Calculated results with some random noise added

[approximate HSE] baddeleyite-type hafnia, complex of a Ca substitutional on Hf and Li at an interstitial site (remark: some electrons of Li_i(-1) may be the host's own): association energy (isolated defects minus complex) for n-type limit, E_F = E_c = 0 eV
[approximate HSE] C in Fd-3m, S on C's site next to interstitial C (remark: the host may rearrange around S_C–C_i(0)): association energy (isolated defects minus complex) for (S_C–Cᵢ) (q = 0) formed from S_C (q = 0) + Cᵢ (q = 0) = 5.56 eV
[approximate HSE] 4H-silicon carbide in P6₃mc, complex of a Mg substitutional on Si and a N substitutional on C: donor ionization energy (0/+) = 2.85 eV
[approximate HSE] ordered Hf₀.₅Zr₀.₅O₂ in Pc, complex of an O interstitial and an O interstitial, an ordered alloy (remark: the host may rearrange around O_i–O_i(+4); O_i–O_i(+4) may not be converged; the host may rearrange around O_i(+2)): association energy (isolated defects minus complex) for (Oᵢ–Oᵢ) (q = +4) formed from Oᵢ (q = +2) + Oᵢ (q = +2) = 0.19 eV
[approximate HSE] monoclinic ZrO2 in P21/c, Mg on Zr's site next to Ti on Zr's site (remark: the host may rearrange around Mg_Zr–Ti_Zr(+2); the host may rearrange around Mg_Zr–Ti_Zr(+1)): double donor level (+/2+) above E_v = 0.67 eV
[approximate HSE] β-gallium(III) oxide, complex of a S substitutional on O and a Ga monovacancy (remark: S_O–v_Ga(+5) may not be converged; S_O–v_Ga can rearrange into a lower defect; S_O(+4) may not be converged; the host may rearrange around S_O(+4); v_Ga(+1) can rearrange into a lower defect; the host may rearrange around v_Ga(+1); v_Ga can rearrange into a lower defect): association energy (isolated defects minus complex) for (S_O–V_Ga) (q = +5) formed from S_O (q = +4) + V_Ga (q = +1) = 6.94 eV
[approximate HSE] cassiterite (stannic oxide), complex of an In substitutional on Sn and a Nb substitutional on Sn: donor ionization energy (0/+) = 2.62 eV
[approximate HSE] diamond-cubic Ge in Fd-3m, Ga on Ge's site next to In on Ge's site: association energy (isolated defects minus complex) for E_F = E_v + E_g/2 = -0.9 eV